Machine-learning estimates, not calculations

Task: estimate the ML-predicted r2SCAN+rVV10 result for the tetragonal CoPt (100)/orthorhombic antiperovskite Ca3AsN (100) interface (remark: this method failed a lab check: work of separation).
Answer: work of interfacial separation 2.44 J/m²

Task: estimate the ML-predicted r2SCAN+rVV10 result for the hexagonal Zn (0001)/orthorhombic Ag3PS4 (100) interface (remark: this method failed a lab check: work of separation).
Answer: work of interfacial separation 0.73 J/m²

Task: estimate the ML-predicted r2SCAN+rVV10 result for the Pu2C3-type Y2C3 (100)/cubic YPd3 (100) interface.
Answer: work of interfacial separation 2.79 J/m²

Task: estimate the ML-predicted r2SCAN+rVV10 result for a film of La (111) on YTaO4 (−111) (M′-fergusonite structure) (remark: this method failed a lab check: a work of adhesion's change between two substrates).
Answer: work of separation (WoS) 1.38 J/m²

Task: estimate the ML-predicted r2SCAN+rVV10 result for P42/mnm MoO2(100) on Cmcm Ta3N5(110) (remark: this method failed a lab check: work of separation).
Answer: work of interfacial separation 1.26 J/m²

Q: What does ML-predicted r2SCAN+rVV10 give for the orthorhombic VB (010)/Cu3Au-type VIr3 (100) interface?
A: The work of interfacial separation is 6.59 J/m².

Q: What does ML-predicted r2SCAN+rVV10 give for the tetragonal AgLaOS (001)/rhombohedral La4Ti3O12 (0001) interface?
A: The work of interfacial separation is 1.06 J/m².

Q: What does ML-predicted r2SCAN+rVV10 give for the hexagonal Nb2GaC (0001)/cubic Laves phase YPt2 (110) interface?
A: The work of interfacial separation is 4.52 J/m².